Estimated by a model fitted to DFT

Interstitial Cu next to interstitial vanadium (V, which isn't a vacancy) in monoclinic HfO2 (P21/c) was studied in surrogate HSE06 (remark: shallow levels aren't counted), where its trap level Et − Ev (+5/+4) equals 1.6 eV.